Machine-learning estimates, not calculations

Q: What does ML-estimated HSE06 give for the Na_i defect directly beside Zr on the Hf sublattice in ferroelectric orthorhombic HfO2 (remark: shallow levels aren't counted)?
A: The +1/0 transition level relative to the CBM (downward) is 0.77 eV.

Q: What does ML-estimated HSE06 give for interstitial Cr next to interstitial H in fluorite CaF2 (remark: shallow levels aren't counted)?
A: The depth of the +3/+2 level below the CBM is 5.84 eV.

Task: estimate the ML-predicted HSE06 result for niobium at an aluminum site paired with titanium in place of one aluminum atom in α-Al2O3 (remark: shallow levels aren't counted).
Answer: charge transition level (+1/0) below the conduction band minimum 3.22 eV

Q: What does ML-predicted HSE06 give for C in place of one Ga atom paired with an extra, interstitial Cr atom in wurtzite GaN (P63mc) (remark: shallow levels aren't counted)?
A: The +1/0 transition level relative to the CBM (downward) is 0.18 eV.

Q: What does surrogate HSE06 give for a complex of the Ti interstitial and one Mo atom in place of a host Ti atom at nearest-neighbour separation in rutile TiO2 (P42/mnm) (remark: shallow levels aren't counted)?
A: The energy of the +1/0 transition below the conduction band bottom is 0.2 eV.

Task: estimate the estimated HSE06 result for substitutional Sb adjacent to substitutional vanadium in c-Si (remark: shallow levels aren't counted).
Answer: (+2/+1) charge transition level below the CBM 1.02 eV

Task: estimate the ML-estimated HSE06 result for an extra, interstitial N atom next to an O atom at an interstitial site in β-Ga2O3 (C2/m) (remark: shallow levels aren't counted).
Answer: E_C − ε(-1/-3) 0.46 eV

Task: estimate the ML-predicted HSE06 result for the nearest-neighbour pair of Ba occupying one Ge site and Sn occupying one Ge site in rutile GeO2 (remark: shallow levels aren't counted).
Answer: transition level below conduction band (+1/0) 3.14 eV

Task: estimate the ML-estimated HSE06 result for Cl on N's site next to Y on Al's site in wurtzite AlN (remark: shallow levels aren't counted).
Answer: charge transition level (+1/0) below the conduction band minimum 0.79 eV

Task: estimate the ML-estimated HSE06 result for the Zr-on-Mg substitution with Zr at a site normally held by Mg as its nearest neighbour in rock-salt MgO (remark: shallow levels aren't counted).
Answer: transition level below conduction band (+2/+1) 1.72 eV

Task: estimate the ML-estimated HSE06 result for the Ca_Al-Sn_Al complex in zinc-blende AlAs (F-43m) (remark: shallow levels aren't counted).
Answer: transition level below conduction band (+1/0) 2.04 eV

Q: What does ML-HSE06 give for the 1NN complex of an interstitial Be atom with an extra Li atom between lattice sites in quartz (SiO2) (P3221) (remark: shallow levels aren't counted)?
A: The CBM-referenced depth of ε(+1/-1) is 0.97 eV.